Surrogate-model predictions

ML-r2SCAN+rVV10 gives Co2Si-type Ni2Ge(100) deposited on bct In(110) a work of separation of 2 J/m².